Estimates, from a fitted model

For each compound: ML-estimated a-axis lattice constant [ångströms]; ML-estimated ΔH_f [eV per atom]
Ag8BaTe4 (space group I4/m) = 11.7, -0.37
Na3KGeO4 (space group I4_1/a) = 9.6, -2.0
LiSi0.95Ge0.05 (space group I41/a) = 9.8, -0.20
GaNb2B (space group P6_3/mmc) = 3.29, -0.56
Li2AlAu (space group F-43m) = 6.14, -0.49
Cu2ZrMg3 (space group Fd-3m) = 9.2, -0.15
Ni0.9894Zn0.0306O2 (space group P-3m1) = 3.20, -0.8
Ba6Mo3O18Tm2 (space group R-3m) = 6.7, -3.0
Cs6MnO4 (space group P63mc) = 8.2, -1.4
Cu4GdSi8 (space group I4/mmm) = 7.5, -0.23
MnDyPS (space group P4/nmm) = 4.00, -1.5
NaYK2Br6 (space group Fm-3m) = 10.8, -2.1
Na8PdO6 (space group R-3) = 7.7, -1.4
Ni0.9Zn0.1Fe2O4 (space group Fd-3m) = 8.4, -1.6
TiBa2MgO6 (space group Fm-3m) = 7.5, -3.1
B2Fe3Nd (space group P6/mmm) = 5.19, -0.33
CrAsPt (space group P-62m) = 6.4, -0.38
KNaNi2H6 (space group Pm-3m) = 4.14, -0.19
Yb0.3Sc0.7Cu (space group Pm-3m) = 4.53, -0.24
Pt2Ti (space group P-3m1) = 3.42, -0.8
SnCs2Ge3Te9 (space group P6_3/m) = 11.1, -0.43
Pr2Mg0.6Be2.4Cu9P7 (space group P-6) = 9.5, -0.56
Pd2.328Pt0.6Au0.192Sn0.88 (space group Pm-3m) = 3.92, -0.46
Tb4Ir7P6 (space group Im-3m) = 8.1, -1.1
SrNdPO (space group P4/nmm) = 4.32, -2.5
Sn3La20Br6 (space group Fm-3m) = 9.4, -1.0
Mn8Nd21Sb7Si12 (space group Fm-3m) = 9.0, -0.8
HgTi2 (space group I4/mmm) = 3.11, -0.13
GaCr2Sb (space group P6_3/mmc) = 3.95, -0.12
ClSiSn (space group P6_3mc) = 5.24, -0.55
LiPdZr (space group P-62m) = 6.7, -0.48
WPdNbTa (space group Im-3m) = 3.38, -0.16